Calculated results with some random noise added

compound	symmetry	system	theory	remark	result
ZrHfO4	Pc	pair made of C on the O site and Ta on the Hf site, modeled as an ordered alloy	approximate hybrid DFT (HSE06)	-	E_bind (positive means attraction) for neutral defects 2.31 eV
diamond cubic Si	Fd-3m	pair made of substitutional As and interstitial N	approximate hybrid DFT (HSE06)	-	E_bind (positive means attraction) for (As_Si-N_i)^× from As_Si^• + N_i′ 0.15 eV
baddeleyite (ZrO2)	-	pair made of C on the O site and C on the O site	approximate hybrid DFT (HSE06)	a level of C_O–C_O may be missing	E_bind (positive means attraction) for neutral defects 5.02 eV
wurtzite AlN	-	pair made of Be on the Al site and Li on the Al site	approximate hybrid DFT (HSE06)	-	E_bind (positive means attraction) for (Be_Al-Li_Al)^• from Be_Al^× + Li_Al^• 0.54 eV
4H-SiC	-	pair made of Cl on the C site and interstitial F	approximate hybrid DFT (HSE06)	-	E_bind (positive means attraction) for (Cl_C-F_i)^•• from Cl_C^••• + F_i′ 2.38 eV
β-Ga2O3	-	pair made of Al on the Ga site and Zn on the Ga site	approximate hybrid DFT (HSE06)	-	E_bind (positive means attraction) for (Al_Ga-Zn_Ga)^× from Al_Ga^× + Zn_Ga^× -0.3 eV
BN	F-43m	C on B's site next to C on B's site	approximate hybrid DFT (HSE06)	-	E_bind (positive means attraction) for (C_B-C_B)^• from C_B^× + C_B^• 0.54 eV
α-quartz GeO2	P3121	Al on Ge's site next to a vacancy of O	approximate hybrid DFT (HSE06)	-	E_bind (positive means attraction) for (Al_Ge-V_O)^• from Al_Ge′ + V_O^•• 1.89 eV
alpha-quartz SiO2	P3221	C on O's site next to Mg on Si's site	approximate hybrid DFT (HSE06)	C_O–Mg_Si(+2) has rearranged away from the named sites; C_O–Mg_Si(+2) may not be converged; the host may rearrange around Mg_Si(0)	E_bind (positive means attraction) for (C_O-Mg_Si)^•• from C_O^•• + Mg_Si^× 8.31 eV
zinc-blende ZnSe	F-43m	pair made of Li on the Zn site and a Zn-site vacancy	approximate hybrid DFT (HSE06)	Li_Zn–v_Zn can rearrange into a lower defect	E_bind (positive means attraction) for (Li_Zn-V_Zn)′ from Li_Zn′ + V_Zn^× 0.64 eV
ZnGaInO4	P2/m	pair made of an O-site vacancy and a Zn-site vacancy, modeled as an ordered alloy	approximate hybrid DFT (HSE06)	the host may rearrange around v_Zn(0)	E_bind (positive means attraction) for neutral defects 4.66 eV
wurtzite ZnO	-	pair made of an O-site vacancy and interstitial H	approximate hybrid DFT (HSE06)	the atom fills the vacancy	E_bind (positive means attraction) for neutral defects 0.54 eV
2H-WSe2	P6_3/mmc	pair made of Cl on the Se site and a Se-site vacancy	approximate hybrid DFT (HSE06)	-	E_bind (positive means attraction) for (Cl_Se-V_Se)^× from Cl_Se^• + V_Se′ 0.9 eV
monoclinic HfO2	P2_1/c	pair made of Lu on the Hf site and W on the Hf site	approximate hybrid DFT (HSE06)	-	E_bind (positive means attraction) for neutral defects 2.98 eV
cassiterite (SnO2)	-	pair made of F on the O site and Ga on the Sn site	approximate hybrid DFT (HSE06)	-	E_bind (positive means attraction) for (F_O-Ga_Sn)^× from F_O^• + Ga_Sn′ 0.72 eV
zinc-blende ZnTe	-	pair made of Al on the Zn site and Al on the Zn site	approximate hybrid DFT (HSE06)	-	E_bind (positive means attraction) for p-type limit, E_F = E_v -0.02 eV